Co(0001) bonded to Sn-terminated CaSnO3(010) (orthorhombic perovskite structure) | ML-r2SCAN+rVV10 with HSE06 band edges | electron barrier 1.36 eV
NiZr/a-HfO2 gate stack, interfacial oxygen 2 nm⁻² | ML-r²SCAN (remark: a learned potential made the glass; this method failed a lab check) | effective work function 3.68 eV
rhombohedral Sc6Al7 [R-3m] | ML-r²SCAN | plasma frequency 2.99 eV
amorphous Al41Sc26Mg18Si15 oxide | ML-r²SCAN (remark: a learned potential made the glass) | predicted gap with tail states 4.19 eV